Surrogate-model predictions

ML-predicted r²SCAN+rVV10 predicts that LuMg (110) (Pm3̄m) deposited on Dy₂O₃ (110) (Ia3̄) (remark: this method failed a lab check: work of separation) has a work of separation of 2 J/m².